Machine-learning estimates, not calculations

TiN (Fm-3m), Sn hopping via vacancies, rock-salt, on N's site, paired with a vacancy of N by estimated r2SCAN => diffusion barrier 4.07 eV
HfSiO4 (I41/amd), As migration by the vacancy mechanism, zircon-type, on O's site, paired with a vacancy of O, charge +3 by ML-predicted r2SCAN => kinetic barrier to long-range diffusion 2.65 eV
YF3, N on F moving with a neighbouring V_F in charge state -1, orthorhombic by ML-HSE06 => diffusion barrier 0.87 eV
ZnS (F-43m), Si in interstitial configuration with charge +4, zinc-blende by ML-predicted r2SCAN => energy barrier for diffusion (excluding formation) 2.04 eV
polar orthorhombic HfO2, vacancy-assisted Y on Hf sites (with V_Hf) with charge -5 by ML-estimated r2SCAN => migration barrier 2.87 eV
In2O3, P atom at an interstitial site [-1], bixbyite by surrogate HSE06 => activation energy for migration 1.66 eV
InGaAs2 (P-4m2), Cr on interstitial sites, q = +2, ordered zinc-blende by ML-predicted HSE06 => migration energy 0.64 eV
ZnSe (F-43m), Mn migration by the interstitial mechanism, zinc-blende, charge +1 by surrogate HSE06 => hopping barrier for long-range diffusion 0.5 eV
Y₂O₃ (Ia3̄), vanadium diffusing interstitially, bixbyite, +3 charge state by ML-estimated DFT-HSE06 => migration barrier 1.99 eV
wurtzite AlN, Ru_int with charge +4 by surrogate r2SCAN => hopping barrier for long-range diffusion 2.72 eV
ZrN (Fm-3m), migration of interstitial boron, rock-salt by ML-estimated r2SCAN => migration barrier 1.67 eV
InGaZnO4 (P2/m), interstitial Ta diffusion, ordered crystalline, charge +3 by estimated HSE06 => hopping barrier for long-range diffusion 1.27 eV